Throughout this document, values are a machine-learned model's estimates of what the named functional would produce, not calculations or measurements. Some random noise has been added.

In the case of the Co_Ge-Ba_Ge associate in diamond-cubic Ge, the complex binding energy for neutral pair from neutral constituents (positive = bound) from estimated DFT-HSE06 is 1.73 eV.
The dopant segregation energy that estimated DFT-r2SCAN assigns to Zn substituting for Ge at the interface that Ge(110) forms with ZrSi (remark: an idealized interface) is about -1.3 eV.
Entry for Ga(010) deposited over 6.8 atoms of Si per square nanometre on TiSi(001) (FeB structure) (remark: this method has passed no lab check, and failed one on pairs that react): estimated r2SCAN+rVV10 relaxed work of separation (cost per unit area of detaching the film, with the impurity on the more favourable face) = 1.6 J/m².
Based on estimated DFT-HSE06, the complex binding energy for neutral pair from neutral constituents (positive = bound) for a defect pair of substitutional carbon on the silicon site and substitutional tungsten on the germanium site in zinc-blende SiGe (F-43m, #216, compositionally ordered alloy) is estimated at 1.28 eV.
[estimated DFT-HSE06] The pairing energy (neutral pair from neutral constituents, positive means attraction) for Mg on Si's site next to interstitial O in zinc-blende SiGe (F-43m, an ordered alloy) is 0.75 eV.
For the attachment energy (one extra neutral interstitial joining a neutral cluster, positive if bound) for the Cu interstitial attached to a vacancy decorated with one C on adjacent substitutional sites in Si, the estimated DFT-HSE06 value is about 3.73 eV.
